- Sr3Rh2Ru4 (C2/m): ML-DFT-r2SCAN second-order elastic constant C66 30.8 GPa